# Approximate values from a learned model for possibly hypothetical materials (not calculations)

HfIn on amorphous Al2O3
functional: ML-DFT (r2SCAN)
remark: a learned potential made the glass
unrelaxed W_sep: 1.1 J/m²

film of crystalline Re₃Al on a-ZrO₂, interfacial oxygen 4.5 nm⁻²
functional: ML-DFT (r2SCAN)
remark: a learned potential made the glass
unrelaxed W_sep: 2.9 J/m²

film of Sn₃Y on a-HfO₂
functional: ML-DFT (r2SCAN)
remark: a learned potential made the glass
unrelaxed W_sep: 1.5 J/m²

film of crystalline MoAlN₂ on a-Al₂O₃, interfacial oxygen 2 nm⁻²
functional: ML-DFT (r2SCAN)
remark: a learned potential made the glass
unrelaxed W_sep: 3.2 J/m²

film of Ta₃Ba on a-Al₂O₃
functional: ML-DFT (r2SCAN)
remark: a learned potential made the glass
unrelaxed W_sep: 1.9 J/m²

film of crystalline TiWN₂ on a-SiO₂
functional: ML-DFT (r2SCAN)
remark: a learned potential made the glass
unrelaxed W_sep: 1.1 J/m²

film of crystalline MoTaN₂ on a-ZrO₂, interfacial oxygen 4.5 nm⁻²
functional: ML-DFT (r2SCAN)
remark: a learned potential made the glass
unrelaxed W_sep: 4.5 J/m²

film of Ru₃Mo on a-HfO₂, interfacial oxygen 7 nm⁻²
functional: ML-DFT (r2SCAN)
remark: a learned potential made the glass
unrelaxed W_sep: 2.4 J/m²

film of Ca₃Nb on a-Al₂O₃
functional: ML-DFT (r2SCAN)
remark: a learned potential made the glass
unrelaxed W_sep: 2.9 J/m²

SbMo on amorphous HfO2
functional: ML-DFT (r2SCAN)
remark: a learned potential made the glass
unrelaxed W_sep: 0.3 J/m²

crystalline Al3Mo on amorphous ZrO2 with 4.5 O/nm² between them
functional: ML-DFT (r2SCAN)
remark: a learned potential made the glass
unrelaxed W_sep: 2.7 J/m²

crystalline Ag3Nb on amorphous ZrO2
functional: ML-DFT (r2SCAN)
remark: a learned potential made the glass
unrelaxed W_sep: 1.8 J/m²